Properties predicted by machine learning for possibly hypothetical materials

Formula  Functional  Grain-boundary segregation free energy ΔG_seg [eV]
technetium in titanium at 750 K  ML-r²SCAN  -0.44
I in Co at 900 K  ML-r²SCAN  -1.24
Li in Ir at 450 K  ML-r²SCAN  -0.40
gallium in copper at 400 K  ML-r²SCAN  -0.23
platinum in titanium at 850 K  ML-r²SCAN  -0.42
indium in iridium at 550 K  ML-r²SCAN  -0.80
manganese in titanium at 700 K  ML-r²SCAN  -0.17
tantalum in titanium at 550 K  ML-r²SCAN  -0.21
titanium in copper at 450 K  ML-r²SCAN  -0.46
iron in tungsten at 550 K  ML-r²SCAN  -0.93
technetium in titanium at 600 K  ML-r²SCAN  -0.44
scandium in copper at 900 K  ML-r²SCAN  -0.78
Ba-doped hcp-Co at 500 K  ML-r²SCAN  -2.07
thallium in nickel at 850 K  ML-r²SCAN  -0.96
Zr in Ni at 650 K  ML-r²SCAN  -1.13
molybdenum in cobalt at 900 K  ML-r²SCAN  -0.27
C in Ni at 800 K  ML-r²SCAN  -0.80
bismuth in nickel at 850 K  ML-r²SCAN  -1.14
antimony in silver at 650 K  ML-r²SCAN  -0.16
technetium in cobalt at 550 K  ML-r²SCAN  -0.24
N in Cu at 400 K  ML-r²SCAN  -0.68
lead in silver at 400 K  ML-r²SCAN  -0.34
chlorine in gold at 650 K  ML-r²SCAN  -0.52
aluminum in ruthenium at 550 K  ML-r²SCAN  -0.37